Predictions of a model fitted to DFT for real and hypothetical materials (not simulated directly).

crystal  functional  remark  effective work function [eV]
AuRu on amorphous Al2O3  ML-r²SCAN  a learned potential made the glass; this method failed a lab check  4.8